{"formula": "amorphous Ge33Si8S59", "xc": "ML-HSE06", "remark": "a learned potential made the glass", "estimated gap without tail states [eV]": 2.7}
{"formula": "amorphous SiO2-Al2O3-Y2O3 (22.4 mol% Al2O3 and 9.2 mol% Y2O3, balance SiO2)", "xc": "ML-HSE06", "remark": "a learned potential made the glass", "estimated gap with tail states [eV]": 5.7}
{"formula": "amorphous Al53Sc25As22 oxide", "xc": "ML-HSE06", "remark": "a learned potential made the glass", "estimated gap with tail states [eV]": 5.1}
{"formula": "amorphous As16Ge6Se78", "xc": "ML-r2SCAN+D3", "remark": "a learned potential made the glass", "estimated gap without tail states [eV]": 1.7}
{"formula": "amorphous Se58Ta26Al16 oxide", "xc": "ML-HSE06", "remark": "a learned potential made the glass", "estimated gap with tail states [eV]": 4.4}
{"formula": "amorphous As31Si21Se48", "xc": "ML-r2SCAN+D3", "remark": "a learned potential made the glass", "estimated gap without tail states [eV]": 1.9}
{"formula": "amorphous Ge11Sb6Si39Te44", "xc": "ML-r2SCAN+D3", "remark": "a learned potential made the glass", "estimated gap without tail states [eV]": 1.2}
{"formula": "amorphous Ge63Sr21La16 oxynitride with 39% N", "xc": "ML-HSE06", "remark": "a learned potential made the glass", "estimated gap with tail states [eV]": 3.6}